# Learned estimates of DFT results for real and hypothetical materials

[ML-r²SCAN+rVV10 with HSE06 band edges] monolayer WSi2N4 on Nb(110) (remark: this method failed a lab check): Ec − EF at the interface = 0.53 eV
[ML-r²SCAN+rVV10 with HSE06 band edges] 1L PtTe2 contacted by ZrSiS (remark: this method failed a lab check): Ec − EF at the interface = 0.85 eV
[ML-r²SCAN+rVV10 with HSE06 band edges] 1L InSe contacted by Pd(110) (remark: this method failed a lab check): Ec − EF at the interface = 0.66 eV
[ML-r²SCAN+rVV10 with HSE06 band edges] 1L MoTe2 contacted by Fe(110) (remark: this method failed a lab check): Ec − EF at the interface = 0.67 eV
[ML-r²SCAN+rVV10 with HSE06 band edges] 1L Bi2Te3 contacted by Ru(0001) (remark: this method failed a lab check): Ec − EF at the interface = -0.72 eV
[ML-r²SCAN+rVV10 with HSE06 band edges] 1L h-BN contacted by RuAl(110) (remark: this method failed a lab check): Ec − EF at the interface = 3.05 eV
[ML-r²SCAN+rVV10 with HSE06 band edges] monolayer InSe on PtTe (remark: this method failed a lab check): Ec − EF at the interface = 0.69 eV
[ML-r²SCAN+rVV10 with HSE06 band edges] monolayer ZrNCl on Pb(110) (remark: this method failed a lab check): Ec − EF at the interface = 0.13 eV
[ML-r²SCAN+rVV10 with HSE06 band edges] 1L TiS3 contacted by Cd(10-10) (remark: this method failed a lab check): Ec − EF at the interface = 0.17 eV
[ML-r²SCAN+rVV10 with HSE06 band edges] 1L ZrSe2 contacted by PdTe2 (remark: this method failed a lab check): Ec − EF at the interface = 0.26 eV
[ML-r²SCAN+rVV10 with HSE06 band edges] 1L PtTe2 contacted by ZrSiSe (remark: this method failed a lab check): Ec − EF at the interface = 0.92 eV
[ML-r²SCAN+rVV10 with HSE06 band edges] 1L GaTe contacted by In(001) (remark: this method failed a lab check): Ec − EF at the interface = 0.51 eV